Formula  Symmetry  Case  Functional  Remark  Result
InLiTeSe  P63mc  -  ML-HSE  -  estimated E_g 1.90 eV
Hg0.5Zn0.3125Mg0.1875Te/CdTe on Hg0.4375Zn0.5625Te(001)  -  -  ML-HSE06 with spin–orbit coupling  this method failed a lab check  conduction-band edge of CdTe above that of Hg0.5Zn0.3125Mg0.1875Te 0.31 eV
a-Se0.55In0.23Sn0.14Ge0.08  -  -  ML-r2SCAN with HSE06's shift  a learned potential made the glass; this method failed a lab check  estimated optical band gap E_g from the Tauc plot 0.96 eV
Li3Si  P2/m  -  ML-r²SCAN  -  ρ(300 K) 31.6 micro-ohm cm
AgIn2AsS2  I-4m2  interstitial Li  ML-HSE  further charges may be stable  (+1/0) defect level above the top of the valence band 0.77 eV
(001) Ta2Nb5V surface  I4/mmm  -  ML-r²SCAN  -  surface energy 2.37 J/m²
a-Se0.56S0.32As0.12  -  -  ML-r2SCAN+D3  a learned potential made the glass  ΔE_f 0.06 eV atom⁻¹
(110) C16H20O3 surface  P-1  from the bulk band edges  ML-HSE  -  ionisation energy 6.05 eV
amorphous Hf0.7Nb0.3O2.15 on Ge  -  -  ML-r2SCAN with hybrid band edges  a learned potential made the glass; this method failed a lab check  conduction band offset (barrier for electrons) 1.82 eV
Ge3WO6  R-3  Ti substitutional on W, in the growth that favours it most  ML-r2SCAN with HSE06 band edges  further charges may be stable  formation energy with the Fermi level at midgap 0.66 eV
Na2ZnPtO4  P2/c  -  ML-r²SCAN  -  hole effective mass 2.70 m_0
interface between Pt3Sn(111) and Sc2Si2O7(111)  -  -  ML-r2SCAN+rVV10  this method failed a lab check  interfacial cleavage energy 0.78 J/m²
a-Mg0.53Al0.34Si0.13O1.3  -  -  ML-r²SCAN  a learned potential made the glass  estimated bandgap with tail states 3.81 eV
hexagonal Re(0001)/tetragonal AlInP2(100) [zincblende (110)] contact  -  -  ML-r2SCAN+rVV10 with HSE06 band edges  this method failed a lab check  n-type SBH 0.69 eV
Ni8As3PO18  P2  -  ML-r2SCAN+U and HSE06  -  electronic contribution to the dielectric constant 3.82
a-Ta0.39Al0.36Si0.25O2.02  -  -  ML-r²SCAN  a learned potential made the glass  ΔE_f -2.99 eV atom⁻¹